Ba7CuNb16O48 in Pm | ML-DFT-HSE06 | optical permittivity ε_opt 4.31
K3RbNa3TlAg4Cl12 in P3m1 | ML-DFT-HSE06 | optical permittivity ε_opt 2.88